# A fitted model's guesses (not calculations)

When Cs1 La1 O7 V2 in P63/mmc is calculated with ML-HSE, the estimated energy band gap is 4.8 eV. We ran ML-r²SCAN with HSE06 band edges on a Hf2Pd contact to Si(111) (remark: this method failed a lab check) and found that its n-type barrier height is 0.3 eV. When the (20-1) surface of Rb3GeSe3 in C2/m is calculated with ML-r²SCAN+rVV10, the specific surface energy is 0.3 J/m2. When the Sr(001)/ζ-Fe2N-structured V2C(111) interface is calculated with ML-r²SCAN+rVV10 (remark: this method failed a lab check), the interface separation energy is 1.7 J/m2. When glassy Zn0.52In0.27Si0.13Sn0.08O1.34 is calculated with ML-r²SCAN+rVV10 (remark: a learned potential made the glass), the formation energy per atom is -1.9 eV atom⁻¹. When a VH2 contact to SiGe(110) is calculated with ML-r²SCAN with HSE06 band edges (remark: this method failed a lab check), the n-type barrier height is 0.6 eV. When N on S's site in SnSeS in P3m1 is calculated with ML-HSE (remark: further charges may be stable), the (0/-) CTL above the VBM is 0.9 eV. We ran ML-r²SCAN with HSE06 band edges on an OsB2 contact to ZnSe(001) (remark: this method failed a lab check) and found that its n-type barrier height is 1.1 eV.